Estimates only: a machine-learned model predicted what each named method would give, and no value below is a calculation or measurement. Some random noise has been added.

This section concerns the (Na_Si + Na_Ge) complex in zinc-blende Si0.5Ge0.5 (compositionally ordered alloy), whose binding energy E_b (energy released on pairing) for neutral defects in surrogate HSE06 is 2.6 eV.
Checked the surrogate r2SCAN+rVV10 film-substrate work of separation (including relaxation, with the impurity remaining on the surface where it is more stable) for the interface between Sn(100) and VC(001) containing 3.9 atoms of chlorine per square nanometre (remark: this method has passed no lab check, and failed one on pairs that react) and got 0.7 J/m².
For reference, the surrogate r²SCAN segregation energy (best interface site versus semiconductor bulk, negative values favour pile-up) for a single nitrogen atom replacing Ge at an interface site in the PtSi (MnP type)/Ge(110) stack (remark: an idealized interface) is -1.7 eV.
[surrogate r²SCAN] The segregation energy (dopant energy at the best interface site minus that inside the semiconductor) for an extra carbon atom between lattice sites at the boundary between SiGe(110) and a film of Tl (hcp) (remark: an idealized interface) is -1.1 eV.
The surrogate r²SCAN result for the interface segregation energy of the Bi (arsenic type)/Si(100) interface with an interstitial nickel atom (remark: an idealized interface) is about -0.6 eV.
What does surrogate r²SCAN give for the segregation energy (energy change on moving the dopant from inside the semiconductor to its most stable interface site) of interstitial cobalt at the interface that SiGe(110) forms with YGa$_6$ (relaxed from COD 1523759) (remark: an idealized interface)? -2.2 eV.
Next is one oxygen atom in place of a host S atom paired with substitutional indium on the Mo site at nearest-neighbour distance in MoS$_2$ monolayer (remark: all defects neutral), where surrogate HSE06 puts the defect-pair binding energy at about 0.7 eV.
When Cl on C's site next to interstitial B in 3C-SiC (F-43m) is treated with surrogate HSE06, the E_bind for neutral defects (positive means attraction) is about 0.1 eV.
Checked the surrogate HSE06 interstitial-to-cluster binding energy for interstitial cobalt added to a vacant site bordered by one Bi in substitutional positions in diamond-cubic Ge (Fd-3m) (remark: all defects neutral) and got about 2.7 eV.
For Ga on Ge's site next to Sb on Ge's site in diamond-cubic Ge (Fd-3m), the binding energy (positive if they attract) (between neutral defects) expected from surrogate HSE06 is 1.2 eV.
With exchange and correlation described by surrogate r²SCAN, the minimum segregation energy (interface minus semiconductor interior, at the most favourable site) for one nitrogen atom in an interstitial position at the junction of Ga and Si(111) (remark: an idealized interface) is -0.83 eV.
